Estimates from a network trained on simulations for known or invented materials (not calculations):

- amorphous Y48Si35Ta17 oxynitride with 25% N: ML-r2SCAN (remark: a learned potential made the glass) predicted E_g (with band tails) 3.18 eV
- amorphous Si89Y6Mg5 oxide: ML-HSE06 (remark: a learned potential made the glass) predicted E_g (with band tails) 6.02 eV
- Y/La-doped SiO2 glass (13 cation % Y and 8 cation % La): ML-r2SCAN (remark: a learned potential made the glass) predicted E_g (with band tails) 4.65 eV
- amorphous Sc44Si41Y15 oxide: ML-r2SCAN (remark: a learned potential made the glass) predicted E_g (with band tails) 4.35 eV
- amorphous Te51Sb16S28Se5: ML-r²SCAN+D3 (remark: a learned potential made the glass) predicted E_g excluding tail states 1.01 eV
- Si/Mg-doped Al2O3 glass (17 cation % Si and 5 cation % Mg): ML-HSE06 (remark: a learned potential made the glass) predicted E_g (with band tails) 5.31 eV
- amorphous As51Sr40Al9 oxynitride with 37% N: ML-r2SCAN (remark: a learned potential made the glass) predicted E_g (with band tails) 2.64 eV
- germanium-arsenic-selenium glass (8 at.% Ge, 56 at.% As and 36 at.% Se): ML-HSE06 (remark: a learned potential made the glass) predicted E_g excluding tail states 1.92 eV
- Si26.1Al6.8Y4.9O47.3N14.9 glass: ML-r2SCAN (remark: a learned potential made the glass) predicted E_g (with band tails) 3.73 eV
- arsenic-antimony-tellurium-selenium glass (25 at.% As, 9 at.% Sb, 11 at.% Te and 55 at.% Se): ML-r²SCAN+D3 (remark: a learned potential made the glass) predicted E_g excluding tail states 1.42 eV
- silicon-antimony-selenium glass (44 at.% Si, 16 at.% Sb and 40 at.% Se): ML-r²SCAN+D3 (remark: a learned potential made the glass) predicted E_g excluding tail states 1.54 eV
- Al/Ti-doped SiO2 glass (9 cation % Al and 5 cation % Ti): ML-r2SCAN (remark: a learned potential made the glass) predicted E_g (with band tails) 3.73 eV
- Si24.9Sr10.1Mg5.2O49N10.8 glass: ML-HSE06 (remark: a learned potential made the glass) predicted E_g (with band tails) 4.48 eV
- Al30.7Si9.7O47.6N11.9 glass: ML-r2SCAN (remark: a learned potential made the glass) predicted E_g (with band tails) 3.44 eV
- Si-Al-Y-O glass (cation ratio Si:Al:Y = 45:38:17): ML-r2SCAN (remark: a learned potential made the glass) predicted E_g (with band tails) 4.57 eV
- Sr-doped SiO2 glass (8 cation % Sr): ML-HSE06 (remark: a learned potential made the glass) predicted E_g (with band tails) 5.65 eV
- amorphous Ta43Si41Ti8Sr8 oxide: ML-HSE06 (remark: a learned potential made the glass) predicted E_g (with band tails) 4.77 eV
- Si-Mg-Al-Sc-O glass (cation ratio Si:Mg:Al:Sc = 44:32:16:8): ML-r2SCAN (remark: a learned potential made the glass) predicted E_g (with band tails) 4.33 eV
- Mg/Ta-doped SiO2 glass (17 cation % Mg and 7 cation % Ta): ML-r2SCAN (remark: a learned potential made the glass) predicted E_g (with band tails) 4.09 eV
- amorphous As16Se67Te17: ML-HSE06 (remark: a learned potential made the glass) predicted E_g excluding tail states 1.78 eV
- niobium-gallium-sulfur glass (46 at.% Nb, 39 at.% Ga and 15 at.% S): ML-r²SCAN+D3 (remark: a learned potential made the glass) predicted E_g excluding tail states 2.55 eV
- amorphous Ge9Ga6Te85: ML-r²SCAN+D3 (remark: a learned potential made the glass) predicted E_g excluding tail states 0.90 eV
- (Si0.78Ti0.22)O2 glass: ML-HSE06 (remark: a learned potential made the glass) predicted E_g (with band tails) 5.07 eV
- Sr23.6Si14.6Sc4.7O51.3N5.7 glass: ML-HSE06 (remark: a learned potential made the glass) predicted E_g (with band tails) 4.15 eV